Machine-learning estimates, not calculations

- monoclinic HfO2, complex of C substituting for O and an I_O substitution: surrogate HSE06 (remark: shallow levels aren't counted) ε(+3/+2) measured down from the conduction band edge 3.17 eV
- 4H-SiC, Mg_Si-S_C complex: estimated HSE06 binding energy (attraction positive) for Mg_Si(-2) + S_C(+2) → Mg_Si–S_C(0) 2.67 eV
- silicon, N on Si's site next to interstitial Li: ML-predicted HSE06 pair binding energy at total charge +1 0.31 eV
- theta-Al2O3 (space group C2/m), Zr_Al-Li_i complex: ML-HSE06 binding energy (Fermi level at the conduction band's bottom) 0.8 eV